Surrogate-model predictions

film of Pm-3m TbZn (111) on Fm-3m TaC (100); ML-predicted r2SCAN+rVV10; W_sep 2.25 J/m2